Approximate values from a learned model for materials that may not exist (not simulated directly):

Compound	Symmetry	Method	Resistivity at 300 K [μΩ cm]
AuIn3Zn8Zr3Mg	I4/mmm, #139	ML-DFT (PBEsol)	20.7
La4PtIn12	Im-3m	ML-DFT (r2SCAN)	30.6
NiPd2LaTe	P4mm, #99	ML-DFT (r2SCAN)	49
Cu2NiSe2	P-3m1, #164	ML-DFT (r2SCAN)	44.9
Y2Ga2SiNi3Rh	I-4m2, #119	ML-DFT (PBEsol)	29.8
AlZn2BaGe	I4mm, #107	ML-DFT (r2SCAN)	21.6
Zr3B4C	P-62m, #189	ML-DFT (r2SCAN)	10.2
Pb7Hg4Ba3	C2/m, #12	ML-DFT (r2SCAN)	141
WTaSi4	P4/nmm, #129	ML-DFT (PBEsol)	19.1
Hf2AuSb3	P-4m2	ML-DFT (r2SCAN)	37.8
Zn2Pd10Ca	Fmmm, #69	ML-DFT (r2SCAN)	22.6
Au3Nb4ZrLa	P4/nmm, #129	ML-DFT (r2SCAN)	46.2